## Ag$_{2}$In$_{2}$SeS$_{3}$ [No. 5], temp. 300 K
ML-r2SCAN results
median relaxation time τ of the heat carriers: 3.83 ps

## KI$_{2}$F$_{16}$ [No. 61], temp. 300 K
ML-r2SCAN results
median relaxation time τ of the heat carriers: 3.88 ps

## SbSeI [No. 62], temp. 300 K
ML-r2SCAN+rVV10 results
median relaxation time τ of the heat carriers: 8.6 ps

## Ca3BiO3Cl3 [Pnma], at 300 K
ML-r2SCAN+rVV10 results
median relaxation time τ of the heat carriers: 1.90 ps

## MgMnAs$_{4}$O$_{12}$ [No. 15], temp. 300 K
ML-r2SCAN+U results
median relaxation time τ of the heat carriers: 6.0 ps

## Gd2ZrGeO7 [P21/c], at 300 K
ML-r2SCAN results
median relaxation time τ of the heat carriers: 9.4 ps

## Sr$_{4}$In$_{2}$S$_{5}$ [No. 6], temp. 300 K
ML-r2SCAN results
median relaxation time τ of the heat carriers: 7.7 ps

## Ca2Se2Ge [Immm], at 300 K
ML-r2SCAN+rVV10 results
median relaxation time τ of the heat carriers: 6.4 ps

## Al$_{4}$Ge$_{3}$Te$_{2}$SeS [No. 12], temp. 300 K
ML-r2SCAN+rVV10 results
median relaxation time τ of the heat carriers: 39.6 ps

## Sc$_{6}$Zn$_{4}$SiO$_{15}$ [No. 2], temp. 300 K
ML-r2SCAN results
median relaxation time τ of the heat carriers: 15.2 ps

## SnSb$_{2}$O$_{6}$ [No. 4], temp. 300 K
ML-r2SCAN results
median relaxation time τ of the heat carriers: 12.0 ps

## Mg$_{3}$InN$_{3}$ [No. 63], temp. 300 K
ML-r2SCAN results
median relaxation time τ of the heat carriers: 13.5 ps

## SF6 [P-3m1], at 300 K
ML-r2SCAN+U results
median relaxation time τ of the heat carriers: 2.63 ps

## ScH$_{2}$Cl [No. 166], temp. 300 K
ML-r2SCAN+rVV10 results
median relaxation time τ of the heat carriers: 5.7 ps

## Mn3WO6 [R-3], at 300 K
ML-r2SCAN+U results
median relaxation time τ of the heat carriers: 5.1 ps

## YbNbO$_{4}$ [No. 15], temp. 300 K
ML-r2SCAN results
median relaxation time τ of the heat carriers: 6.4 ps

## Ba2TiO4 [Pnma], at 300 K
ML-r2SCAN+rVV10 results
median relaxation time τ of the heat carriers: 3.85 ps

## SrAuSF [No. 67], temp. 300 K
ML-r2SCAN results
median relaxation time τ of the heat carriers: 9.0 ps

## LiLa$_{3}$CdO$_{6}$ [No. 167], temp. 300 K
ML-r2SCAN results
median relaxation time τ of the heat carriers: 5.6 ps

## MoCdTi2MgO9 [R3], 300 K
ML-r2SCAN results
median relaxation time τ of the heat carriers: 6.9 ps

## Hf24Ge7O60(CO4) [P-42m], at 300 K
ML-r2SCAN results
median relaxation time τ of the heat carriers: 9.0 ps

## Mg$_{2}$In$_{2}$Te$_{2}$S$_{3}$ [No. 2], temp. 300 K
ML-r2SCAN+rVV10 results
median relaxation time τ of the heat carriers: 12.5 ps

## AgScTiS$_{4}$ [No. 74], temp. 300 K
ML-r2SCAN results
median relaxation time τ of the heat carriers: 9.5 ps

## Sc$_{2}$InSe$_{4}$ [No. 12], temp. 300 K
ML-r2SCAN+rVV10 results
median relaxation time τ of the heat carriers: 6.9 ps